Crystal & Theory & Remark & Result \\
\hline
Si$_{1-x}$Ge$_{x}$ (x = 0.65625)/Si$_{1-x}$Ge$_{x}$ (x = 0.625) heterojunction on Si$_{0.75}$Ge$_{0.25}$(001) & ML-HSE06+SOC & this method failed a lab check & conduction band offset of Si$_{0.375}$Ge$_{0.625}$ with respect to Si$_{0.34375}$Ge$_{0.65625}$ -0.01 eV \\
InAs$_{1-x}$P$_{x}$ (x = 0.75)/Zn$_{x}$Mg$_{1-x}$Se (x = 0.0625) heterojunction on CdS$_{0.75}$Se$_{0.25}$(001) & ML-HSE06+SOC & this method failed a lab check & conduction band offset of Zn$_{0.0625}$Mg$_{0.9375}$Se with respect to InAs$_{0.25}$P$_{0.75}$ 0.87 eV \\
In0.5Ga0.5P/MgSe0.875Te0.125 on InP(001) & ML-HSE06+SOC & this method failed a lab check & conduction band offset of MgSe$_{0.875}$Te$_{0.125}$ with respect to In$_{0.5}$Ga$_{0.5}$P 0.57 eV \\
GaAs/Al$_{0.25}$Ga$_{0.75}$As$_{0.5}$P$_{0.5}$ heterojunction on GaAs(001) & ML-HSE06+SOC & this method failed a lab check & conduction band offset of Al$_{0.25}$Ga$_{0.75}$As$_{0.5}$P$_{0.5}$ with respect to GaAs 0.22 eV \\
MgS0.25Te0.75/Cd0.75Mg0.25Se on GaSb(001) & ML-HSE06+SOC & this method failed a lab check & conduction band offset of Cd$_{0.75}$Mg$_{0.25}$Se with respect to MgS$_{0.25}$Te$_{0.75}$ -1.25 eV \\
Si$_{0.53125}$Ge$_{0.4375}$Sn$_{0.03125}$/Ge heterojunction on Ge(001) & ML-HSE06+SOC & this method failed a lab check & conduction band offset of Ge with respect to Si$_{0.53125}$Ge$_{0.4375}$Sn$_{0.03125}$ 0.32 eV \\
In$_{x}$Al$_{1-x}$As (x = 0.375)/ZnS$_{1-x}$Te$_{x}$ (x = 0.75) heterojunction on InP(001) & ML-HSE06+SOC & this method failed a lab check & conduction band offset of ZnS$_{0.25}$Te$_{0.75}$ with respect to In$_{0.375}$Al$_{0.625}$As 0.26 eV \\
Al$_{0.5625}$Ga$_{0.4375}$As$_{0.1875}$P$_{0.8125}$/In$_{x}$Al$_{1-x}$P (x = 0.625) heterojunction on GaAs(001) & ML-HSE06+SOC & this method failed a lab check & conduction band offset of In$_{0.625}$Al$_{0.375}$P with respect to Al$_{0.5625}$Ga$_{0.4375}$As$_{0.1875}$P$_{0.8125}$ 0.31 eV \\
MgTe/Hg$_{x}$Cd$_{1-x}$Te (x = 0.4375) heterojunction on CdTe(110) & ML-HSE06+SOC & this method failed a lab check & conduction band offset of Hg$_{0.4375}$Cd$_{0.5625}$Te with respect to MgTe -1.47 eV \\
In0.5625Ga0.4375As/In0.4375Ga0.5625As0.25Sb0.75 on InAs(001) & ML-HSE06+SOC & this method failed a lab check & conduction band offset of In$_{0.4375}$Ga$_{0.5625}$As$_{0.25}$Sb$_{0.75}$ with respect to In$_{0.5625}$Ga$_{0.4375}$As 0.48 eV \\
In$_{0.125}$Ga$_{0.875}$As$_{0.125}$Sb$_{0.875}$/CdS heterojunction on ZnTe(001) & ML-HSE06+SOC & this method failed a lab check & conduction band offset of CdS with respect to In$_{0.125}$Ga$_{0.875}$As$_{0.125}$Sb$_{0.875}$ -0.38 eV \\
In0.125Al0.875As0.5P0.5/Si0.875Sn0.125 on GaAs(110) & ML-HSE06+SOC & this method failed a lab check & conduction band offset of Si$_{0.875}$Sn$_{0.125}$ with respect to In$_{0.125}$Al$_{0.875}$As$_{0.5}$P$_{0.5}$ -0.27 eV \\
In$_{0.125}$Al$_{0.875}$As$_{0.5}$P$_{0.5}$/Hg$_{0.25}$Zn$_{0.75}$S$_{0.125}$Se$_{0.875}$ heterojunction on GaAs(001) & ML-HSE06+SOC & this method failed a lab check & conduction band offset of Hg$_{0.25}$Zn$_{0.75}$S$_{0.125}$Se$_{0.875}$ with respect to In$_{0.125}$Al$_{0.875}$As$_{0.5}$P$_{0.5}$ -0.53 eV \\
Ge/Hg$_{0.1875}$Zn$_{0.8125}$S$_{0.5}$Se$_{0.5}$ heterojunction on Ge(001) & ML-HSE06+SOC & this method failed a lab check & conduction band offset of Hg$_{0.1875}$Zn$_{0.8125}$S$_{0.5}$Se$_{0.5}$ with respect to Ge -0.19 eV \\
Al$_{0.75}$Ga$_{0.25}$As$_{0.5625}$Sb$_{0.4375}$/In$_{0.4375}$Al$_{0.1875}$Ga$_{0.375}$As$_{0.5}$Sb$_{0.5}$ heterojunction on MgSe(110) & ML-HSE06+SOC & this method failed a lab check & conduction band offset of In$_{0.4375}$Al$_{0.1875}$Ga$_{0.375}$As$_{0.5}$Sb$_{0.5}$ with respect to Al$_{0.75}$Ga$_{0.25}$As$_{0.5625}$Sb$_{0.4375}$ -0.41 eV \\
Al$_{x}$Ga$_{1-x}$Sb (x = 0.75)/In$_{x}$Al$_{1-x}$As (x = 0.4375) heterojunction on GaSb(001) & ML-HSE06+SOC & this method failed a lab check & conduction band offset of In$_{0.4375}$Al$_{0.5625}$As with respect to Al$_{0.75}$Ga$_{0.25}$Sb -0.73 eV \\
In$_{0.5}$Ga$_{0.5}$As$_{0.9375}$P$_{0.0625}$/GaP$_{1-x}$Sb$_{x}$ (x = 0.8125) heterojunction on AlAs$_{0.6875}$Sb$_{0.3125}$(001) & ML-HSE06+SOC & this method failed a lab check & conduction band offset of GaP$_{0.1875}$Sb$_{0.8125}$ with respect to In$_{0.5}$Ga$_{0.5}$As$_{0.9375}$P$_{0.0625}$ 0.72 eV \\
Mg$_{x}$Zn$_{1-x}$O (x = 0.1875)/In$_{x}$Al$_{1-x}$N (x = 0.1875) heterojunction on GaN(10$\bar{1}$0) & ML-HSE06+SOC & this method failed a lab check & conduction band offset of In$_{0.1875}$Al$_{0.8125}$N with respect to Mg$_{0.1875}$Zn$_{0.8125}$O 0.38 eV \\
Al$_{x}$Ga$_{1-x}$N (x = 0.125)/In$_{0.125}$Al$_{0.8125}$Ga$_{0.0625}$N heterojunction on Al$_{0.1875}$Ga$_{0.8125}$N(10$\bar{1}$0) & ML-HSE06+SOC & this method failed a lab check & conduction band offset of In$_{0.125}$Al$_{0.8125}$Ga$_{0.0625}$N with respect to Al$_{0.125}$Ga$_{0.875}$N 0.32 eV \\
InP/InAs0.5P0.5 on GaAs(001) & ML-HSE06+SOC & this method failed a lab check & conduction band offset of InAs$_{0.5}$P$_{0.5}$ with respect to InP -0.21 eV \\
In$_{x}$Al$_{1-x}$As (x = 0.375)/In$_{x}$Al$_{1-x}$P (x = 0.8125) heterojunction on InP(001) & ML-HSE06+SOC & this method failed a lab check & conduction band offset of In$_{0.8125}$Al$_{0.1875}$P with respect to In$_{0.375}$Al$_{0.625}$As -0.15 eV \\
GaAs$_{1-x}$P$_{x}$ (x = 0.5625)/Hg$_{0.0625}$Zn$_{0.8125}$Cd$_{0.125}$Te heterojunction on InP(001) & ML-HSE06+SOC & this method failed a lab check & conduction band offset of Hg$_{0.0625}$Zn$_{0.8125}$Cd$_{0.125}$Te with respect to GaAs$_{0.4375}$P$_{0.5625}$ 0.74 eV \\
In$_{0.0625}$Al$_{0.875}$Ga$_{0.0625}$As/GaAs$_{1-x}$P$_{x}$ (x = 0.1875) heterojunction on GaAs(001) & ML-HSE06+SOC & this method failed a lab check & conduction band offset of GaAs$_{0.8125}$P$_{0.1875}$ with respect to In$_{0.0625}$Al$_{0.875}$Ga$_{0.0625}$As -0.04 eV \\
In$_{0.375}$Ga$_{0.625}$P$_{0.5}$Sb$_{0.5}$/Al$_{0.75}$Ga$_{0.25}$Sb$_{0.125}$P$_{0.875}$ heterojunction on In$_{0.5625}$Ga$_{0.4375}$P(001) & ML-HSE06+SOC & this method failed a lab check & conduction band offset of Al$_{0.75}$Ga$_{0.25}$Sb$_{0.125}$P$_{0.875}$ with respect to In$_{0.375}$Ga$_{0.625}$P$_{0.5}$Sb$_{0.5}$ -0.28 eV \\
GaAs$_{1-x}$Sb$_{x}$ (x = 0.3125)/In$_{0.25}$Al$_{0.5625}$Ga$_{0.1875}$As$_{0.625}$Sb$_{0.375}$ heterojunction on In$_{0.375}$Ga$_{0.625}$As(001) & ML-HSE06+SOC & this method failed a lab check & conduction band offset of In$_{0.25}$Al$_{0.5625}$Ga$_{0.1875}$As$_{0.625}$Sb$_{0.375}$ with respect to GaAs$_{0.6875}$Sb$_{0.3125}$ 0.44 eV \\
Hg$_{0.3125}$Zn$_{0.6875}$S$_{0.3125}$Se$_{0.6875}$/In$_{x}$Al$_{1-x}$As (x = 0.625) heterojunction on InP(001) & ML-HSE06+SOC & this method failed a lab check & conduction band offset of In$_{0.625}$Al$_{0.375}$As with respect to Hg$_{0.3125}$Zn$_{0.6875}$S$_{0.3125}$Se$_{0.6875}$ 0.32 eV \\
GaAs$_{1-x}$P$_{x}$ (x = 0.3125)/In$_{0.1875}$Ga$_{0.8125}$As$_{0.9375}$Sb$_{0.0625}$ heterojunction on GaAs(001) & ML-HSE06+SOC & this method failed a lab check & conduction band offset of In$_{0.1875}$Ga$_{0.8125}$As$_{0.9375}$Sb$_{0.0625}$ with respect to GaAs$_{0.6875}$P$_{0.3125}$ -0.38 eV \\
AlAs/Al$_{x}$Ga$_{1-x}$N (x = 0.75) heterojunction on ZnO(0001) & ML-HSE06+SOC & this method failed a lab check & conduction band offset of Al$_{0.75}$Ga$_{0.25}$N with respect to AlAs 0.50 eV \\
GaAs/In$_{x}$Ga$_{1-x}$P (x = 0.6875) heterojunction on InP(001) & ML-HSE06+SOC & this method failed a lab check & conduction band offset of In$_{0.6875}$Ga$_{0.3125}$P with respect to GaAs 0.16 eV \\
GaAs0.3125Sb0.6875/InP on GaAs0.3125Sb0.6875(001) & ML-HSE06+SOC & this method failed a lab check & conduction band offset of InP with respect to GaAs$_{0.3125}$Sb$_{0.6875}$ -0.18 eV \\
In$_{x}$Al$_{1-x}$As (x = 0.125)/In$_{0.25}$Al$_{0.75}$As$_{0.8125}$P$_{0.1875}$ heterojunction on GaP(001) & ML-HSE06+SOC & this method failed a lab check & conduction band offset of In$_{0.25}$Al$_{0.75}$As$_{0.8125}$P$_{0.1875}$ with respect to In$_{0.125}$Al$_{0.875}$As -0.02 eV \\
Si0.03125Ge0.875Sn0.09375/Si0.46875Ge0.53125 on GaAs(110) & ML-HSE06+SOC & this method failed a lab check & conduction band offset of Si$_{0.46875}$Ge$_{0.53125}$ with respect to Si$_{0.03125}$Ge$_{0.875}$Sn$_{0.09375}$ 0.00 eV \\